Learned estimates of DFT results for real and hypothetical materials (not simulated directly):

ML-r²SCAN+rVV10 run on a-Ta2O5-HfO2-BaO (molar ratio 29.9:54.5:15.6) (remark: a learned potential made the glass) finished: mean number of nearest neighbours around a cation = 6.3
ML-r²SCAN+rVV10 run on amorphous Zn71Al29 oxide (remark: a learned potential made the glass) finished: mean number of nearest neighbours around a cation = 4.1
ML-r²SCAN+rVV10 run on a-Na0.57Bi0.22Si0.15Ti0.06O0.58N0.3 (remark: a learned potential made the glass) finished: mean number of nearest neighbours around a cation = 4.7
ML-r²SCAN+rVV10 run on a-ZrO2-TiO2-HfO2-Bi2O3 (molar ratio 37.6:27.6:24.3:10.5) (remark: a learned potential made the glass) finished: mean number of nearest neighbours around a cation = 6.1